# ML estimates (not simulated directly)

| formula | space group | theory | remark | minimum lattice thermal conductivity [W/(m K)] |
|---|---|---|---|---|
| Ge7SiF32 | I-43m | ML-r2SCAN meta-GGA | - | 0.50 |
| orthorhombic F2 Mg2 O3 Te1 | #62 | ML-r2SCAN meta-GGA | - | 1.3 |
| Mg9Zr2In9Cu2Bi2 | R3m | ML-r2SCAN meta-GGA | probably metallic, and in good metals electrons carry most of the heat | 0.56 |
| orthorhombic Cr2 S4 Si1 | #62 | ML-r2SCAN meta-GGA | - | 1.0 |
| PtGeSe3 | C2/m | ML-r²SCAN+rVV10 | - | 0.38 |
| orthorhombic Ag1 Pd3 Y4 | #25 | ML-r2SCAN meta-GGA | probably metallic, and in good metals electrons carry most of the heat | 0.54 |
| hexagonal Co11 Sc3 Si4 | #194 | ML-r2SCAN meta-GGA | probably metallic, and in good metals electrons carry most of the heat | 1.4 |
| LaPdAs2 | Cmcm | ML-r2SCAN meta-GGA | probably metallic, and in good metals electrons carry most of the heat | 0.60 |
| orthorhombic ordered Sr2AlSi0.5Sn0.5O6 | #25 | ML-r²SCAN+U | - | 1.6 |
| trigonal Al4 Ba2 In1 Ru2 Zn5 | #143 | ML-r2SCAN meta-GGA | probably metallic, and in good metals electrons carry most of the heat | 0.65 |
| trigonal S2 Se6 Si1 W3 | #156 | ML-r²SCAN+rVV10 | - | 0.57 |
| orthorhombic Au1 Co5 Ga6 Pd2 Pt10 | #38 | ML-r2SCAN meta-GGA | probably metallic, and in good metals electrons carry most of the heat | 0.83 |
| monoclinic Rh2 Se4 V1 | #12 | ML-r2SCAN meta-GGA | probably metallic, and in good metals electrons carry most of the heat | 0.75 |
| tetragonal Fe3 Pt5 Tb2 | #128 | ML-r2SCAN meta-GGA | probably metallic, and in good metals electrons carry most of the heat | 0.68 |
| Ti3IrRh2 | Cmmm | ML-r2SCAN meta-GGA | probably metallic, and in good metals electrons carry most of the heat | 1.0 |
| B4IrSeS6 | P4322 | ML-r2SCAN meta-GGA | - | 1.1 |